Machine-learning estimates, not calculations

Q: What does surrogate r²SCAN+rVV10 give for a cubic TiRu (110)/tetragonal InGaSb2 (001) [zincblende (100)] junction (remark: this method failed a lab check: work of separation)?
A: The interface separation energy is 2.4 J/m2.